Surrogate-model predictions

With surrogate HSE06 hybrid DFT, we obtain for Sb on Si's site next to Y on Zr's site in ZrSiO4 (I41/amd) a binding energy (positive if they attract) (Sb_Si(+1) + Y_Zr(-1) → Sb_Si–Y_Zr(0)) of 0.36 eV.

With ML-HSE06 hybrid DFT, we obtain for the (Be_Zn–Cu_Zn) defect complex in zinc-blende ZnS a binding energy (positive if they attract) (Be_Zn(0) + Cu_Zn(0) → Be_Zn–Cu_Zn(0)) of 0.15 eV.

With ML-estimated HSE06 hybrid DFT, we obtain for Ni on Ga's site next to Zn on Ga's site in wurtzite GaN (P63mc) a binding energy (positive if they attract) (between neutral defects) of 0.49 eV.

With ML-predicted HSE06 hybrid DFT, we obtain for the (Se_As–V_Ga) defect complex in zinc-blende gallium(III) arsenide (F-43m, no. 216) a binding energy (positive if they attract) (Se_As(+1) + v_Ga(-3) → Se_As–v_Ga(-2)) of 1.41 eV.

Calculations on the (Be_Si–Cu_Hf) defect complex in HfSiO4 (hafnium orthosilicate) (I41/amd, no. 141) with estimated HSE06 hybrid DFT yield a binding energy (positive if they attract) (Fermi level at the valence band's top) of 0.65 eV.

With surrogate HSE06 hybrid DFT, we obtain for the (Hf_Al–Cr_i) defect complex in wurtzite aluminum nitride a binding energy (positive if they attract) (Hf_Al(0) + Cr_i(0) → Hf_Al–Cr_i(0)) of 1.29 eV.

Calculations on Si on S's site next to interstitial Li in 2H-MoS2 (P63/mmc) with estimated HSE06 hybrid DFT yield a binding energy (positive if they attract) (Si_S(-2) + Li_i(+1) → Si_S–Li_i(-1)) of 1.1 eV.

Calculations on Ba on In's site next to Y on In's site in zinc-blende InP (F-43m) with ML-estimated HSE06 hybrid DFT yield a binding energy (positive if they attract) (between neutral defects) of 0.04 eV.

With ML-HSE06 hybrid DFT, we obtain for the (P_Si–Sb_Si) defect complex in β-silicon nitride a binding energy (positive if they attract) (P_Si(+1) + Sb_Si(+1) → P_Si–Sb_Si(+2)) of -0.5 eV.

Calculations on the (Zn_Si–Co_i) defect complex in sinoite (disilicon dinitride oxide) with ML-HSE06 hybrid DFT yield a binding energy (positive if they attract) (Zn_Si(-1) + Co_i(+2) → Zn_Si–Co_i(+1)) of 2.67 eV.

Calculations on the (P_Hf–Ta_Hf) defect complex in monoclinic hafnia with ML-predicted HSE06 hybrid DFT yield a binding energy (positive if they attract) (Fermi level at the host's own trapped hole's level) of 0.19 eV.

Calculations on a B atom occupying a Zn lattice site complexed with an O vacancy in IGZO (No. 10) (ordered alloy) with ML-HSE06 hybrid DFT yield a binding energy (positive if they attract) (B_Zn(+1) + v_O(+2) → B_Zn–v_O(+3)) of 0.16 eV.

With ML-HSE06 hybrid DFT, we obtain for C on La's site next to Ga on La's site in hexagonal La2O3 (P-3m1) a binding energy (positive if they attract) (C_La(-5) + Ga_La(0) → C_La–Ga_La(-5)) of 0.66 eV.

With estimated HSE06 hybrid DFT, we obtain for the (Al_Ge–N_i) defect complex in diamond-cubic germanium (Fd-3m, no. 227) a binding energy (positive if they attract) (Al_Ge(-1) + N_i(+1) → Al_Ge–N_i(0)) of 1.06 eV.

Calculations on the (Ge_Sc–P_Sc) defect complex in cubic scandia (Ia-3, no. 206) with ML-predicted HSE06 hybrid DFT yield a binding energy (positive if they attract) (between neutral defects) of 1.19 eV.

Calculations on the (P_Si–Cu_i) defect complex in 4H-silicon carbide (P63mc, no. 186) with estimated HSE06 hybrid DFT yield a binding energy (positive if they attract) (P_Si(+1) + Cu_i(+1) → P_Si–Cu_i(+2)) of -0.42 eV.

With ML-predicted HSE06 hybrid DFT, we obtain for Fe on Ti's site next to a vacancy of Ti in anatase TiO2 (I41/amd) a binding energy (positive if they attract) (Fe_Ti(+1) + v_Ti(0) → Fe_Ti–v_Ti(+1)) of 0.4 eV.

Calculations on the (Mn_Zn–Zn_i) defect complex in wurtzite zinc(II) oxide with ML-predicted HSE06 hybrid DFT yield a binding energy (positive if they attract) (Mn_Zn(0) + Zn_i(+2) + e⁻ → Mn_Zn–Zn_i(+1)) of 1.11 eV.

Calculations on the (Cu_Ga–O_i) defect complex in zinc-blende gallium antimonide (F-43m, no. 216) with ML-HSE06 hybrid DFT yield a binding energy (positive if they attract) (Cu_Ga(-1) + O_i(0) → Cu_Ga–O_i(-1)) of 0.12 eV.

Calculations on the (Mg_Zr–H_i) defect complex in HfZrO4 (HZO) (Pc, no. 7) (an ordered alloy) with surrogate HSE06 hybrid DFT yield a binding energy (positive if they attract) (between neutral defects) of 4.73 eV.

With ML-estimated HSE06 hybrid DFT, we obtain for the (As_Si–Ge_i) defect complex in zinc-blende SiGe (F-43m, no. 216) (an ordered alloy) a binding energy (positive if they attract) (As_Si(+1) + Ge_i(0) → As_Si–Ge_i(+1)) of 0.16 eV.

With ML-estimated HSE06 hybrid DFT, we obtain for As on Zn's site next to a vacancy of Zn in ZnTe (F-43m) a binding energy (positive if they attract) (As_Zn(-1) + v_Zn(-2) → As_Zn–v_Zn(-3)) of -0.5 eV.

Calculations on the (Te_O–V_Sr) defect complex in tetragonal STO (I4/mcm, no. 140) with surrogate HSE06 hybrid DFT yield a binding energy (positive if they attract) (Te_O(+4) + v_Sr(-2) → Te_O–v_Sr(+2)) of 2.01 eV.

With estimated HSE06 hybrid DFT, we obtain for Fe on In's site next to a vacancy of O in bixbyite In2O3 (Ia-3) a binding energy (positive if they attract) (Fermi level at the host's own trapped hole's level) of -0.17 eV.